Within ML-DFT (r2SCAN), the (10-11) surface of Fe4Co3Si in R-3m is found to have a surface energy of 2.69 J/m2.
Within ML-DFT (r2SCAN), the (001) facet of tetragonal Ru4Zr3GeO16 in I-4m2 is found to have a surface energy of 1.24 J/m2.
Within ML-DFT (r2SCAN), the (100) facet of monoclinic V9Fe3Ru4 in Pm is found to have a surface energy of 2.79 J/m2.
Within ML-r2SCAN+rVV10, the (11-2) surface of B15AsSe16 in Cm is found to have a surface energy of 0.60 J/m2.